Machine-learning estimates, not calculations

Task: estimate the ML-estimated HSE06 result for the Hf_Si-N_C complex in 4H-SiC (remark: shallow levels aren't counted).
Answer: (+1/0) level relative to the valence band maximum 3.05 eV

Task: estimate the estimated HSE06 result for chromium interstitial migration in HfO2 [Pca2_1] (polar orthorhombic, 1+ charge state).
Answer: migration barrier 2.71 eV